A fitted model's guesses for materials that may not exist (not calculations).

1. BaTm6SiC9N20 (P21/c), (100) surface: an ML model of the study of adsorption in HSE06 (starting from r2SCAN's structures) E<sub>ad</sub> of O using HSE06 2.05 eV
2. NaYNpAgS<sub>4</sub> (#166): ML-DFT-r2SCAN static relative permittivity 17.7
3. amorphous SiO<sub>2</sub>–HfO<sub>2</sub> dielectric stack incorporating a layer of Ga–Pb–O with cation fractions of 75% Ga and 25% Pb: ML-DFT-r2SCAN (remark: a learned potential made the glass; this method failed a lab check; the HfO2 is largely crystalline) threshold voltage shift ΔV<sub>th</sub> -0.269 V
4. Y-Mg-Cu-In compound YMgCuIn<sub>2</sub> (#107): ML-DFT-r2SCAN predicted energy gap 0.00 eV
5. magnesium niobium nitride (Mg<sub>5</sub>Nb<sub>3</sub>N<sub>8</sub>) (#166), (0001) surface: ML-RPBE ΔE_S (RPBE) -1.06 eV
6. ZrS<sub>3</sub> monolayer on a Co(0001) electrode: ML-r2SCAN+rVV10 unrelaxed work of adhesion 2.44 J/m2
7. Pb<sub>2</sub>O<sub>3</sub> (lead sesquioxide) (#14), hydrogen at an interstitial site: an ML model of the study of a defect (r2SCAN+rVV10, against HSE06's band edges) (remark: further charges may be stable) E<sub>form</sub> (mid-gap Fermi level, growth conditions favoring the defect) 0.47 eV
8. nickel hafnium titanium oxide (NiHfTiO<sub>5</sub>) (#62): ML-DFT-r2SCAN shear modulus G 68 GPa
9. thallium cadmium phosphide (TlCd<sub>3</sub>P<sub>7</sub>) (#114), gallium substitutional on thallium, growth conditions most conducive to defect formation: ML-r2SCAN+rVV10 with HSE06 band edges (remark: further charges may be stable) E<sub>form</sub> (E<sub>F</sub> at midgap) 0.97 eV
10. a-Si<sub>26</sub>Sb<sub>8</sub>S<sub>66</sub>: ML-DFT-HSE06 (remark: a learned potential made the glass) predicted band gap excluding tail states 3.28 eV
11. BaZn2Ir2 (I4/mmm), Ir and Zn on each other's sites, charge: 0: ML-DFT-r2SCAN formation energy of a pair of neighbouring anti-site defects 0.91 eV
12. gallium carbide (Ga<sub>7</sub>C) (#10): ML-DFT-r2SCAN bulk modulus B<sub>0</sub> 70 GPa
13. scandium nitride (Sc<sub>3</sub>N) (#156): ML-DFT-r2SCAN heat of formation -1.05 eV per atom
14. cubic C(100)/K₂PtCl₄(201) heterojunction: ML-r2SCAN+rVV10 with HSE06 band edges valence band step from K<sub>2</sub>PtCl<sub>4</sub> to C -0.11 eV
15. fersmite (calcium metaniobate), sodium at an interstitial site: an ML model of the study of a defect (r2SCAN, against HSE06's band edges) (remark: further charges may be stable) E<sub>form</sub> (mid-gap Fermi level, growth conditions favoring the defect) 0.25 eV
16. Y-In-Al compound Y<sub>5</sub>InAl<sub>2</sub> (#140): ML-DFT-r2SCAN predicted energy gap 0.00 eV
17. La-Zr-Bi compound LaZrBi<sub>2</sub> (#166), neutral bismuth vacancy defect, Bi-rich conditions: ML-DFT-r2SCAN formation enthalpy 3.11 eV
18. InHfPSe<sub>6</sub> (#14): ML-r2SCAN+rVV10 mean κ<sub>lat</sub> at 300 K with no phonon–isotope scattering (r2SCAN phonon BTE) 0.74 W m-1 K-1
19. SiGe (Ge fraction 0.75)/SiGe (Ge fraction 0.96875) heterostructure on GaAs(001): ML-HSE06+SOC (remark: this method failed a lab check) valence band step from Si<sub>0.03125</sub>Ge<sub>0.96875</sub> to Si<sub>0.25</sub>Ge<sub>0.75</sub> -0.17 eV
20. double-layer SnCl<sub>2</sub>: ML-r2SCAN+rVV10 (remark: this method failed a lab check) W<sub>sep</sub> 0.247 J/m2
21. a-Si<sub>0.78</sub>Mg<sub>0.22</sub>O<sub>1.295</sub>N<sub>0.324</sub>: ML-r2SCAN+rVV10 (remark: a learned potential made the glass) modulus of elasticity in tension 105 GPa
22. BeSiAs<sub>2</sub> (#122), (110) surface: ML-r2SCAN+rVV10 VBM depth below vacuum 5.47 eV
23. amorphous 39.9Bi<sub>2</sub>O<sub>3</sub>·60.1PbO: ML-r2SCAN+rVV10 (remark: a learned potential made the glass) dens. 8.23 g/cm3
24. HfAlO4 (I41md): ML-DFT-r2SCAN (remark: without LO-TO splitting) ω<sub>max</sub>(Γ) 818 1/cm
25. K<sub>0.5</sub>Ag<sub>0.5</sub>Nb<sub>0.5</sub>Sb<sub>0.5</sub>O<sub>3</sub>/La<sub>0.5</sub>Y<sub>0.5</sub>LuO<sub>3</sub> heterostructure on Ba<sub>0.5</sub>Sr<sub>0.5</sub>HfO<sub>3</sub>(001): an ML model of a dielectric-dependent hybrid+SOC (remark: this method failed a lab check) valence band step from La<sub>0.5</sub>Y<sub>0.5</sub>LuO<sub>3</sub> to K<sub>0.5</sub>Ag<sub>0.5</sub>Nb<sub>0.5</sub>Sb<sub>0.5</sub>O<sub>3</sub> -0.22 eV
26. Mg<sub>25</sub>Te<sub>15</sub>Se<sub>6</sub>S<sub>4</sub> (#2), oxygen substitutional on selenium, growth conditions most conducive to defect formation: ML-r2SCAN with HSE06 band edges (remark: further charges may be stable) E<sub>form</sub> (E<sub>F</sub> at midgap) 1.50 eV
27. a-As<sub>8</sub>Sb<sub>16</sub>Se<sub>76</sub>: an ML model of a learned potential dens. 4.65 g/cm3
28. Tl<sub>2</sub>Sn<sub>5</sub>TeS<sub>7</sub> (#115): ML-r2SCAN+rVV10 mean κ<sub>lat</sub> at 300 K with no phonon–isotope scattering (r2SCAN phonon BTE) 0.62 W m-1 K-1
29. Cu<sub>2</sub>CdGeTe<sub>4</sub>(110)/hexagonal MoTe<sub>2</sub>(0001) heterointerface: ML-r2SCAN+rVV10 with HSE06 band edges valence band step from MoTe<sub>2</sub> to Cu<sub>2</sub>CdGeTe<sub>4</sub> 0.38 eV
30. manganese scandium niobium oxide (Mn<sub>2</sub>ScNbO<sub>6</sub>) (#146): ML-DFT-HSE06 predicted energy gap 3.77 eV
31. amorphous SiO<sub>2</sub>–HfO<sub>2</sub> dielectric stack incorporating a layer of Ge–Zr–O with cation fractions of 75% Ge and 25% Zr: ML-DFT-r2SCAN (remark: a learned potential made the glass; this method failed a lab check; the HfO2 is largely crystalline) threshold voltage shift ΔV<sub>th</sub> -0.076 V
32. PtBi/GaN(10-10) interface: ML-r2SCAN with HSE06 band edges (remark: this method failed a lab check) n-type barrier height 1.46 eV